Approximate values: calculated results with some random noise added.

The approximate HSE06 value of the [0 0 1] migration barrier for diffusion of the Ge_Ti-V_Ti complex in rutile TiO₂ (P4₂/mnm, 4- charge state) is 1.88 eV.
Density functional theory with approximate r2SCAN puts the three-dimensional migration energy for Br hopping between interstitial positions in rocksalt MgO (Fm-3m, 1+ charge state) (remark: The lowest form's or the saddle's largest moves, in the smaller cell and then in HSE06, add up to over 0.8 Å, so HSE06's value is less sure) at about 2.61 eV.
For diffusion of the Ag_Co-V_Co complex in hcp Co (P6₃/mmc), the E_mig within the (0 0 1) plane expected from approximate r2SCAN is about 0.99 eV.
Approximate r2SCAN three-dimensional migration energy for Ar migration by the interstitial mechanism in BN (F-43m, zinc-blende, charge 0): 0.9 eV.
For Ti hopping between interstitial positions in zincblende BN (F-43m, 2+ charge state), approximate r2SCAN gives the three-dimensional migration energy as 1.22 eV.
For F hopping between interstitial positions in corundum Al₂O₃ (R-3c, 1- charge state), approximate r2SCAN gives the three-dimensional migration energy as about 2.44 eV.
Q: What is the approximate r2SCAN [0 0 1] migration barrier for diffusion of the Cl_O-V_O complex in rutile SnO₂ (P4₂/mnm, 1+ charge state) (remark: The lowest form has the vacancy as far from the guest as the definition allows, so they may repel, and be kept together only by the definition)? A: about 3.46 eV.
Based on approximate HSE06, the E_mig within the (0 0 1) plane for O migration by the interstitial mechanism in SiC (P63mc, 4H, charge 0) is estimated at about 3.1 eV.
Approximate HSE06 [0 1 0] migration barrier for Ge hopping between interstitial positions in ordered crystalline InGaZnO₄ (P2/m, 4+ charge state) (remark: In r2SCAN a form with the displaced host atom further from the guest, or the host further rearranged, lies up to 0.9 eV below the lowest compact form): about 1.2 eV.
This section concerns Pd hopping between interstitial positions in bulk 2H-WSe₂ (P6₃/mmc, neutral charge state), whose E_mig within the (0 0 1) plane in approximate HSE06 is about 0.68 eV.
The approximate r2SCAN data give the [0 0 1] migration barrier for Mo hopping between interstitial positions in α-quartz GeO₂ (P3₁21, 2+ charge state, unpaired electrons: 2) as about 1.4 eV.
If you need the E_mig within the (0 0 1) plane for Mn migration by the interstitial mechanism in SiC (P63mc, 4H, charge +1) (remark: The lowest form's or the saddle's largest moves, in the smaller cell and then in HSE06, add up to over 0.8 Å, so HSE06's value is less sure; At the highest saddle the closed shell isn't the lowest electronic state; If the spin changes on the way, to 2 unpaired electrons, the barrier in r2SCAN in the smaller cell could be as low as 3.01 eV; If the spin changes on the way, to 4 unpaired electrons, the barrier in r2SCAN could be as low as 2.41 eV; If the spin changes on the way, to 4 unpaired electrons, the barrier in HSE06 could be as low as 2.28 eV), approximate r2SCAN gives 2.9 eV.
System: Sb hopping between interstitial positions in wurtzite GaN (P6₃mc, 3+ charge state) (remark: In r2SCAN another form that isn't compact lies up to 0.1 eV below the one that the barrier counts from); functional: approximate HSE06; E_mig within the (0 0 1) plane: about 1.73 eV.
Approximate HSE06 [0 1 0] migration barrier for Ta migration by the interstitial mechanism in Al2O3 (C2/m, θ-phase, charge +5) (remark: r2SCAN's barrier changed by +0.77 eV from the smaller supercell to the larger, so it may not be converged in the cell's size; In r2SCAN a form with the displaced host atom further from the guest, or the host further rearranged, lies up to 0.3 eV below the lowest compact form; The r2SCAN search in 240 sites also met a path whose top is at only about 2.1 eV): 2.14 eV.
Going by approximate r2SCAN, the three-dimensional migration energy for O hopping between interstitial positions in zincblende CdTe (F-43m, 2- charge state) (remark: The lowest form's or the saddle's largest moves, in the smaller cell and then in HSE06, add up to over 0.8 Å, so HSE06's value is less sure) should be about 1.43 eV.
Note on S migration by the interstitial mechanism in ZrSiO4 (I41/amd, zircon-type, charge -2) (remark: In r2SCAN a form with the displaced host atom further from the guest, or the host further rearranged, lies up to 0.7 eV below the lowest compact form): [0 0 1] migration barrier with approximate r2SCAN is 0.44 eV.
